Estimates, from a fitted model

Each compound, then its ML-estimated bulk modulus [GPa]
GeRh3Sn is 190
Ni4Sb9.62Ge2.38 is 90
praseodymium manganese phosphide PrMnP3 (No. 107) is 90
cobalt germanide Co5Ge2 is 190
PBrO is 11
Sr2GeO4 is 90
CoGaS2 is 61
Mn0.9Zn0.1H0.32O2.16 is 110
intermetallic Ru0.21Mo0.79 is 280
strontium hafnium sulfide Sr2HfS4 is 67
intermetallic ZrPb2 is 80
Sr0.08Eu3.92Sb2O is 49
AgO0.05Cl0.95 is 43
Zn0.96Fe0.02Cu0.03Pb0.01C0.98O3 is 130
La2TeH4 (No. 166) is 62
Tb4I2O9 is 120
AgGeNO is 71
P0.98Sb0.02 is 25
SmNi2B2C is 180
indium silver phosphide In4AgP12 is 56
Fd-3m Mn0.74Fe0.18Mg0.0752Zn0.0048Al1.99O4 is 200
Te3Co4 is 67
(NH4)2SbCl6 is 12
intermetallic CuMn6Sn6 is 65
iron cobalt selenide Fe0.92Co0.08Se is 38
barium cobalt nickel arsenide BaCo0.3Ni1.7As2 is 69
Eu4Mn3V6Au2O30 is 90
MgSmAsO is 90
TiSiO4 is 170
intermetallic NaPd3 is 120
Mg2C is 100
intermetallic YbCd2Bi2 is 43